Approximate values from a learned model (not first-principles results).

Calculations on the Ti2CCl2/GaS monolayer contact with ML-r2SCAN+rVV10 yield a rigid work of separation of 0.23 J/m2.

With ML-r2SCAN+rVV10, we obtain for the As(01-12)/WSi2N4 monolayer contact a rigid work of separation of 0.33 J/m2.

With ML-r2SCAN+rVV10, we obtain for the VN(100)/HfS2 monolayer contact a rigid work of separation of 0.75 J/m2.

Calculations on monolayer PbI2 on Mg(10-10) with ML-r2SCAN+rVV10 yield a rigid work of separation of 0.21 J/m2.